Machine-learning estimates, not calculations

Im-3m Fe(110) on Pm-3m TbHg(111) / estimated r2SCAN+rVV10 / work of separation: 3 J/m2
film of HfMo2(111) on Te4O9(0001) / estimated r2SCAN+rVV10 (remark: this method failed a lab check: work of separation) / work of separation: 5.9 J/m2
film of CdCN2(01-12) on Sr2SnS4(100) / estimated r2SCAN+rVV10 / work of separation: 0.6 J/m2
Be(0001) coating on Mo2N(001) (anti-anatase structure) / estimated r2SCAN+rVV10 (remark: this method has passed no lab check, and failed one on pairs that react) / work of separation: 3.3 J/m2
film of NiSb(10-10) on NdBO3(101) / estimated r2SCAN+rVV10 (remark: this method failed a lab check: work of separation) / work of separation: 0.4 J/m2
film of LaH2(110) on Ti2GaC(0001) / estimated r2SCAN+rVV10 / work of separation: 1.9 J/m2
film of Pt(111) on cubic LaAlO3(110) / estimated r2SCAN+rVV10 (remark: this method failed a lab check: work of separation) / work of separation: 1.5 J/m2
Ag(001) coating on In2O3(11−20) (corundum structure) / estimated r2SCAN+rVV10 (remark: this method failed a lab check: a work of adhesion's change between two substrates) / work of separation: 1.1 J/m2
film of Ti3Ge(101) on HfRu(110) / estimated r2SCAN+rVV10 / work of separation: 3.7 J/m2
Co(0001) on HfO2(100) (polar orthorhombic hafnia structure) / estimated r2SCAN+rVV10 (remark: this method failed a lab check: a work of adhesion's change between two substrates) / work of separation: 1.4 J/m2
I-42m Ag2ZnSnS4(001) on Pnma Cs2S(001) / estimated r2SCAN+rVV10 / work of separation: 0.7 J/m2
film of Ag(100) on NbPd3(001) / estimated r2SCAN+rVV10 / work of separation: 3 J/m2
film of TbZn(110) on Nb5N6(10-10) / estimated r2SCAN+rVV10 / work of separation: 3.5 J/m2
film of SrGeTeO6(11-22) on AlSb(111)A / estimated r2SCAN+rVV10 / work of separation: 2.2 J/m2
film of PdCu3(100) on Ag2BaS2(0001) / estimated r2SCAN+rVV10 (remark: this method failed a lab check: work of separation) / work of separation: 1.6 J/m2
AgMg(110) on ZnO(10−10) (wurtzite structure) / estimated r2SCAN+rVV10 (remark: this method failed a lab check: a work of adhesion's change between two substrates) / work of separation: 1.4 J/m2